Surrogate-model predictions

crystal  theory  remark  interfacial work of separation [J/m²]
β-Ta2N (0001)/hexagonal Ta5N6 (0001)  estimated r2SCAN+rVV10  -  3.66
Pmmm KAuO2(010) on Fd-3m CoCr2O4(100)  estimated r2SCAN+rVV10  -  1.01
chalcopyrite MgGeAs2 (001)/rhombohedral BaTiO3 (11-20)  estimated r2SCAN+rVV10  -  1.14
I41/amd Mo2N(100) on P6/mmm Li3N(10-10)  estimated r2SCAN+rVV10  this method failed a lab check: work of separation  1.52
cubic HfN (100)/orthorhombic Nb3B4 (101)  estimated r2SCAN+rVV10  -  3.36
monoclinic Nb2Se (001)/tetragonal HfO2 (001)  estimated r2SCAN+rVV10  this method failed a lab check: work of separation  1.14
tetragonal NbPd3 (001)/scheelite-type CaZnF4 (001)  estimated r2SCAN+rVV10  this method failed a lab check: work of separation  1.85
I4/mcm Hf2Si(001) on P6/mmm SrPd5(0001)  estimated r2SCAN+rVV10  -  5.02
monoclinic Nb2Se (100)/tetragonal TiAl (001)  estimated r2SCAN+rVV10  -  3.28
CuPd (110)/Mo2C (101) (ζ-Fe2N structure)  estimated r2SCAN+rVV10  this method has passed no lab check, and failed one on pairs that react  3.54
rock-salt KI (100)/ferroelectric orthorhombic ZrO2 (100)  estimated r2SCAN+rVV10  -  0.46
body-centered tetragonal In (101)/orthorhombic Bi2TeO5 (100)  estimated r2SCAN+rVV10  this method failed a lab check: work of separation  0.51
enargite-type Cu3PSe4 (010)/tetragonal SrS2 (100)  estimated r2SCAN+rVV10  -  0.88
CrB-type NiB (111)/orthorhombic CaAg (010)  estimated r2SCAN+rVV10  -  2.1
PbFCl-type BaHCl (001)/cubic InAs (110)  estimated r2SCAN+rVV10  -  0.25
tetragonal TiGa3 (112)/rhombohedral ZnPtF6 (01-12)  estimated r2SCAN+rVV10  this method failed a lab check: work of separation  1.46
trigonal Ti3O (10-10)/tetragonal MoO2 (100)  estimated r2SCAN+rVV10  -  3.42
P-3m1 TiSe2(0001) on C2221 Y3TaO7(110)  estimated r2SCAN+rVV10  this method failed a lab check: work of separation  0.58
monoclinic NbAs2 (20-1)/hexagonal ZrB2 (0001)  estimated r2SCAN+rVV10  -  3.84
hexagonal AlB2 (10-12)/hexagonal Hf (10-10)  estimated r2SCAN+rVV10  -  4.26
tetragonal TiAl (001)/bcc Ta (110)  estimated r2SCAN+rVV10  -  5.05
cubic Tl2PtCl6 (110)/orthorhombic La2TiO5 (100)  estimated r2SCAN+rVV10  -  0.55
orthorhombic InPO4 (010)/wurtzite-derived Zn2PN3 (100)  estimated r2SCAN+rVV10  -  0.72
orthorhombic RuB2 (001)/orthorhombic SrZnO2 (001)  estimated r2SCAN+rVV10  this method failed a lab check: work of separation  1.76
Pm-3m Fe4N(100) on Fd-3m SrPd2(110)  estimated r2SCAN+rVV10  -  3.09
tetragonal TiAl3 (001)/hexagonal LaSeF (10-10)  estimated r2SCAN+rVV10  this method failed a lab check: work of separation  0.8
CsCl-type TbZn (100)/cubic V3Sn (100)  estimated r2SCAN+rVV10  -  3.46
Sr (111)/B-terminated ReB2 (0001) (rhenium diboride structure)  estimated r2SCAN+rVV10  this method has passed no lab check, and failed one on pairs that react  2.35
marcasite-type NiSb2 (010)/orthorhombic Hf3AlN (021)  estimated r2SCAN+rVV10  -  2.38
P-3m1 Ag2F(01-11) on P213 FeSi(100)  estimated r2SCAN+rVV10  this method failed a lab check: work of separation  2.13
orthorhombic FeAl3Si2 (001)/cubic LiZn (100)  estimated r2SCAN+rVV10  -  2.27
R-3m LiPb(01-12) on Fd-3m MgCu2(100)  estimated r2SCAN+rVV10  -  1.65